compound  space group  theory  ħω_p (intraband, unscreened) [eV]
Y5ZrGa6B8Au4  P42/nmc  ML-DFT (r2SCAN)  3.42
Y2RhGa4Si2  I4/mmm, tetragonal  ML-DFT (r2SCAN)  4.00
LaScBa4Ga2  P-6m2, hexagonal  ML-DFT (r2SCAN)  1.39
Mn2VMg  P4/mmm, tetragonal  ML-DFT (r2SCAN)  3.88
Lu2InAgHg2  P6_3mc, hexagonal  ML-DFT (r2SCAN)  3.03
NbIr3Ga2  P4/mmm  ML-DFT (r2SCAN)  6.12
Pr2Ni2In  P4/mbm, tetragonal  ML-DFT (r2SCAN)  3.66
Ba2BO4  I4/mmm  ML-DFT (r2SCAN)  1.47
Ca5CuFe4  P4/mmm  ML-DFT (r2SCAN)  2.95
Ca3PtP3Ge2  P-62m, hexagonal  ML-DFT (r2SCAN)  3.11
Sc5Sn2Hg5Pb3  P-1, triclinic  ML-DFT (r2SCAN)  3.12
Ir3Cu5  P4/mmm, tetragonal  ML-DFT (r2SCAN)  5.49